Estimated by a model fitted to DFT

* Cu₃Au(111)–KCl(110) (rock salt type) interface: ML-predicted r2SCAN+rVV10 (remark: this method failed a lab check: a work of adhesion's change between two substrates) work of separation 0.47 J/m²
* YSi(001)/BaWO₄(101) junction: ML-predicted r2SCAN+rVV10 (remark: this method failed a lab check: work of separation) work of separation 0.98 J/m²
* Rh(111)–TaN-terminated Ta₂N(101̄1) (ε-Fe2N type) interface: ML-predicted r2SCAN+rVV10 (remark: this method has passed no lab check, and failed one on pairs that react) work of separation 3.96 J/m²
* Nb(100)/BaSnO₃(100) junction: ML-predicted r2SCAN+rVV10 (remark: this method failed a lab check: work of separation) work of separation 2.98 J/m²